Estimates, from a fitted model

Columns: ML-estimated Debye θ [K]; ML-estimated highest Raman-active frequency [wavenumbers]
YbRhSb: 219 204
H₆IrSc₃: 478 1355
Ir0.58O0.0072Pd0.3528Se2 (Pa-3): 222 276
P2.8Ni0.2Fe: 688 503
HoIr₂N₂: 291 685
TbCrGe₃: 277 280
Ce₀.₁₃Ta₀.₈₇: 206 210
WSn₂: 297 213
MnGePt₂: 188 193
NaCo₂As₂: 254 300
Hf₀.₇₇Mo₀.₂₃CoP₂: 448 435
AlAs₀.₅P₀.₅: 443 435
Yb₆Ti₄Ge₄₃ (P6₃/mcm): 325 277
SbMo₃: 373 268
Si₂As₄O₃: 274 844
NbFeAsSb₃: 341 287
Fe₃.₃Ge₀.₃₄Pd₀.₆₆: 354 303
Li₀.₈₈V₃O₀.₃₇Ti₃.₆₃: 363 444
LiPtBi2: 148 262
TlGe₂Br₂O (Cmcm): 147 607
Rb₂S₀.₉₅Se₀.₀₅: 165 150
Yb₀.₅Nd₀.₅AgCu₄: 265 265
W₀.₆₆Mo₀.₃₄: 400 252
MgMn2P2: 389 369
Cs₂Zn₆S₅I₂Cl₂: 183 420
CsDy₂Ag₃Se₅: 192 206
Ta₀.₉Nb₀.₁PbSe₂: 146 257
Zn₀.₀₅Mn₀.₉₅Bi: 165 173
K₅O₆Pb₂: 245 522
Ho₂Mn₃Ag₉As₇ (P6̄): 214 223
BaFe2B9: 768 989
YbGeTe₃: 160 240